Crystal & Symmetry & Case & Method & Remark & Transition level above valence band (+1/0) [eV] \\
\hline
orthorhombic Ba$_2$InAsTe$_2$ & Pnma, orthorhombic & arsenic on the barium site ($\mathrm{As_{Ba}}$) & ML-HSE06 hybrid DFT & further charges may be stable & 0.7 \\
orthorhombic K$_2$AgSb & Cmcm, orthorhombic & selenium replacing antimony ($\mathrm{Se_{Sb}}$) & ML-HSE06 hybrid DFT & further charges may be stable & 1.6 \\
CaGa2O4 & P21/c & Si on Ga's site & ML-HSE06 hybrid DFT & further charges may be stable & 5.0 \\
trigonal Cs$_3$PaU$_2$O$_9$ & P-3m1, trigonal & barium replacing cesium ($\mathrm{Ba_{Cs}}$) & ML-r²SCAN with HSE06 band edges & further charges may be stable & 3.0 \\